Estimates for ideal, clean interfaces

I4/mcm Ta2Ni(211) on Im-3m Ta(110); ML-predicted r2SCAN+rVV10; separation work: 4.95 J/m^2
Sn(100)/spinel-structured MgAl<sub>2</sub>O<sub>4</sub>(001); ML-predicted r2SCAN+rVV10 (remark: this method failed a lab check: a work of adhesion's change between two substrates); ideal work of separation (W<sub>sep</sub>): 0.46 J/m^2
cubic ZnSe(110) covered by cubic YPt<sub>3</sub>(110); ML-predicted r2SCAN+rVV10 (remark: this method failed a lab check: work of separation); separation work: 1.84 J/m^2
tetragonal Sr<sub>4</sub>As<sub>2</sub>O(001) covered by cubic HoHg(100); ML-predicted r2SCAN+rVV10 (remark: this method failed a lab check: work of separation); separation work: 1.25 J/m^2